Rough figures, taken from calculations and perturbed at random.

What does approximate HSE06 give for the interfacial segregation energy (Ge bulk reference) of the Ge/Si0.25Ge0.75(001) heterojunction with an interfacial Ge or Si atom replaced by N (sheet concentration of 1.59×10¹⁴ atoms/cm²) (remark: another sort of site lies lower; the alloy is an ordered stand-in)? about -0.2 eV.
Here the energy of segregation to the interface from within Si0.5Ge0.5 for Tl in place of Ge or Si at the interface of Si0.5Ge0.5 on Si(111) (1.95×10¹⁴ per cm²) (remark: the alloy is an ordered stand-in) is given by approximate HSE06 as -0.05 eV.
The approximate r2SCAN functional places the (+/2+) charge transition level above the VBM for the Ti(Mg)-H(i) complex in MgO (magnesium oxide) at 2.37 eV.
Checked the approximate HSE06 binding energy of the complex (Ti(Ga)^+ + O(i)^2- → (Ti(Ga)–O(i))^-, energy released on pairing) for the Ti(Ga)-O(i) complex in beta-gallium oxide and got about 1.87 eV.
Entry for cubic C(111) with a hexagonal LaSeF(0001) overlayer: approximate r2SCAN+rVV10 with HSE06 band edges conduction band offset of LaSeF with respect to C = about -1.3 eV.
Density functional theory with approximate r2SCAN puts the conduction band offset of Al0.25Ga0.75As with respect to GaAs for the interface between Al0.25Ga0.75As and the GaAs(001) substrate at 0.2 eV.
Approximate r2SCAN+rVV10 | I41/amd Sn(100) on Pnma SrTa2O6(100) (remark: this method failed a lab check: work of separation) | work of separation | about 0.6 J/m2
The table lists the approximate HSE06 binding energy of the complex (neutral defects, energy released on pairing) for the Zr(In)-F(i) complex in c-indium oxide (remark: F_i can rearrange into a lower defect) as 2.58 eV.
